{"compound": "La2HgHfS6", "space_group": "Fmm2", "system": "(101) surface", "method": "ML-r2SCAN+rVV10", "specific surface energy [J/m^2]": 0.7}
{"compound": "(221)-oriented cubic CdBa3F8 surface", "space_group": "Pm-3m, no. 221", "method": "ML-r2SCAN", "specific surface energy [J/m^2]": 0.4}